# Values estimated by a neural network for materials that may not exist

Task: estimate the ML-HSE06+SOC result for Hg0.3125Zn0.6875S/Ge on GaAs(001) (remark: this method failed a lab check).
Answer: E_v(Hg0.3125Zn0.6875S) - E_v(Ge) -1.6 eV

Task: estimate the ML-HSE06+SOC result for the In0.5Ga0.5As0.9375Sb0.0625/In0.1875Al0.8125As0.125Sb0.875 interface, pseudomorphic on GaSb(001) (remark: this method failed a lab check).
Answer: E_v(In0.5Ga0.5As0.9375Sb0.0625) - E_v(In0.1875Al0.8125As0.125Sb0.875) 0.0 eV

Task: estimate the ML-HSE06+SOC result for the In0.5Al0.1875Ga0.3125P/Al0.6875Ga0.3125As interface, pseudomorphic on InP(001) (remark: this method failed a lab check).
Answer: E_v(In0.5Al0.1875Ga0.3125P) - E_v(Al0.6875Ga0.3125As) -0.2 eV

Task: estimate the ML-HSE06+SOC result for the In0.5Ga0.5As/AlAs0.125Sb0.875 interface, pseudomorphic on Al0.125Ga0.875P(001) (remark: this method failed a lab check).
Answer: E_v(In0.5Ga0.5As) - E_v(AlAs0.125Sb0.875) -0.4 eV